{"compound": "silicon (100) (Fd-3m)/magnesium selenide (100) (Fm-3m) interface, fit 2", "method": "ML-r2SCAN+rVV10", "remark": "this method failed a lab check", "work of separation (WoS) [J/m2]": 0.75}
{"compound": "rhenium (0001) (P63/mmc)/silicon (111) (Fd-3m) interface", "method": "ML-r2SCAN+rVV10", "remark": "this method failed a lab check", "work of separation (WoS) [J/m2]": 3.80}
{"compound": "indium (110) (I4/mmm)/pentatitanium trisilicide (0001) (P63/mcm) interface", "method": "ML-r2SCAN+rVV10", "remark": "this method failed a lab check", "work of separation (WoS) [J/m2]": 2.50}
{"compound": "zinc chromite (100) (Fd-3m)/silicon nitride (10-10) (P63/m) interface", "method": "ML-r2SCAN+rVV10", "remark": "this method failed a lab check", "work of separation (WoS) [J/m2]": 3.14}
{"compound": "calcium metaantimonate (10-12) (P-31m)/tin monoxide (001) (P4/nmm) interface", "method": "ML-r2SCAN+rVV10", "remark": "this method failed a lab check", "work of separation (WoS) [J/m2]": 0.69}
{"compound": "aluminum antimonide (110) (F-43m)/tin dioxide (100) (P42/mnm) interface", "method": "ML-r2SCAN+rVV10", "remark": "this method failed a lab check", "work of separation (WoS) [J/m2]": 1.54}
{"compound": "Imma Zn2SnO4(010) [spinel (110)] on P63/mmc InGaO3(11-20)", "method": "ML-r2SCAN+rVV10", "remark": "this method failed a lab check", "work of separation (WoS) [J/m2]": 2.11}
{"compound": "Im-3m V(100) on F-43m InP(110)", "method": "ML-r2SCAN+rVV10", "remark": "this method failed a lab check", "work of separation (WoS) [J/m2]": 3.07}
{"compound": "F-43m InAs(110) on Fm-3m Mg2Ge(110)", "method": "ML-r2SCAN+rVV10", "remark": "this method failed a lab check", "work of separation (WoS) [J/m2]": 1.53}
{"compound": "molybdenum diselenide (0001) (P63/mmc)/lead selenide (110) (Fm-3m) interface", "method": "ML-r2SCAN+rVV10", "remark": "this method failed a lab check", "work of separation (WoS) [J/m2]": 0.32}
{"compound": "platinum (111) (Fm-3m)/lithium arsenide (0001) (P63/mmc) interface", "method": "ML-r2SCAN+rVV10", "remark": "this method failed a lab check", "work of separation (WoS) [J/m2]": 1.90}
{"compound": "Sr3P2O8 (0001) (R-3m)/tin(IV) fluoride (001) (I4/mmm) interface", "method": "ML-r2SCAN+rVV10", "remark": "this method failed a lab check", "work of separation (WoS) [J/m2]": 0.35}